# Machine-learning estimates for real and hypothetical materials (not first-principles results)

Sr2Ga2B8S17 (R-3m) by ML-r²SCAN → electron m* (∥ c) 1.61 m_0
CaBH5 (Pna21, No. 33) by ML-r²SCAN → electron m* (∥ c) 1.04 m_0
Rb2Na4Li2BeCl10 (P-1, No. 2) by ML-r2SCAN+rVV10 → electron m* (∥ c) 0.46 m_0
Ag3CuBe2Si2Se8 (P-4, No. 81) by ML-r2SCAN+rVV10 → electron m* (∥ c) 0.213 m_0
K2SrMgAuSb (Pmc21, No. 26) by ML-r2SCAN+rVV10 → electron m* (∥ c) 0.53 m_0
Cs2Ca(Se2)2 (I-42d, No. 122) by ML-r²SCAN → electron m* (∥ c) 1.32 m_0
LiGdH2Br8 (P-1, No. 2) by ML-r2SCAN+rVV10 → electron m* (∥ c) 11.4 m_0
Rb2Np2O7 (P21/c, No. 14) by ML-r²SCAN → electron m* (∥ c) 2.07 m_0